# Surrogate-model predictions for possibly hypothetical materials

Calculations on rhombohedral AlGeSe (R-3m) with ML-r2SCAN+rVV10 (remark: without LO-TO splitting) yield a maximum zone-center phonon frequency (no LO-TO splitting) of 423 cm-1.